The numbers that follow are not calculations or measurements: all are machine-learned estimates of what the specified method would give. Some random noise has been added.

Within the ML-estimated r2SCAN+rVV10 approximation, the film-substrate work of separation (including relaxation, with the impurity remaining on the surface where it is more stable) for the In(101)/MoC(10-11) boundary decorated with 7.3e14 atoms/cm² of nitrogen (remark: this method has passed no lab check, and failed one on pairs that react) takes the value about 1.3 J/m².
For Mo2N(100) coated with Bi(0001), with nitrogen at 0.57 monolayer coverage at the boundary (remark: not checked against measurements), the ML-estimated r2SCAN meta-GGA work of separation (relaxed separated slabs minus the joined interface, per unit area, with the impurity on its preferred side) is 0.16 J/m².
Estimated relaxed work of separation (impurity left on the energetically preferred surface) for the Bi(0001)-on-Ta-terminated TaB2(0001) interface carrying an amount of hydrogen equivalent to 0.86 ML (remark: not checked against measurements) (ML-estimated r2SCAN meta-GGA): 1.25 J/m².
Using ML-estimated r2SCAN meta-GGA, we find that the relaxed film-substrate work of separation for an overlayer of Ag(001) on W2C(111) with 8.2e14 chlorine atoms per square centimetre at the buried interface (remark: not checked against measurements) is about 0.33 J/m².
The entry for TiN(001) on Mo-terminated Mo2B(001) with hydrogen at 9.0 atoms per nm² between them (remark: this method has passed no lab check, and failed one on pairs that react) records the ML-estimated r2SCAN+rVV10 relaxed film-substrate work of separation as 1.4 J/m².
Our ML-estimated r2SCAN meta-GGA estimate of the work of separation (relaxed separated slabs minus the joined interface, per unit area, with the impurity on its preferred side) for the interface between Pt(111) and tetragonal zirconia-type HfO2(101) containing an amount of boron equivalent to 0.14 ML (remark: not checked against measurements) is 1.3 J/m².
The relaxed separation work (lower of the values for leaving the impurity on the film or on the substrate) obtained with ML-estimated r2SCAN+rVV10 for Al(111) deposited over boron at an areal density of 9.2 nm^-2 on LiF(001) (remark: this method failed a lab check: a work of adhesion's change between two substrates) is 0.2 J/m².
Checked the ML-estimated r2SCAN meta-GGA relaxed work of separation (cost per unit area of detaching the film, with the impurity on the more favourable face) for the RuAl(110)/MgAl2O4(001) junction incorporating fluorine at a dose of 6.9e14 cm^-2 (remark: not checked against measurements) and got about 0.3 J/m².
The film-substrate work of separation (including relaxation, with the impurity remaining on the surface where it is more stable) that ML-estimated r2SCAN+rVV10 assigns to Mg(0001) on V-terminated V3Si(001) with 3.7 hydrogen atoms per square nanometre trapped beneath the film (remark: this method has passed no lab check, and failed one on pairs that react) is 1.7 J/m².
With the ML-estimated r2SCAN+rVV10 functional, the work of separation (relaxed, with the impurity staying on whichever surface gives the lower energy) for the Nb(110)/BaF2(110) junction incorporating 10.4 atoms/nm² of aluminum (remark: this method failed a lab check: a work of adhesion's change between two substrates) works out to 0.7 J/m².
The table lists the ML-estimated r2SCAN+rVV10 relaxed work of separation (impurity left on the energetically preferred surface) for the Ni(001)/bixbyite-type In2O3(110) interface with 0.17 ML of fluorine (remark: this method failed a lab check: a work of adhesion's change between two substrates) as 1.8 J/m².
The short answer is that the ML-estimated r2SCAN+rVV10 relaxed work of separation (cost per unit area of detaching the film, with the impurity on the more favourable face) for the Cu(001)-on-TiO2-terminated BaTiO3(001) interface carrying 1.3e15 fluorine atoms per square centimetre (remark: this method failed a lab check: a work of adhesion's change between two substrates) is about 1.9 J/m².
The entry for the Mo(110)/LiF(001) interface with 3.2 atoms of hydrogen per square nanometre (remark: not checked against measurements) records the ML-estimated r2SCAN meta-GGA separation energy per unit area (after relaxation, impurity kept on the side that minimizes the energy) as 0.0 J/m².
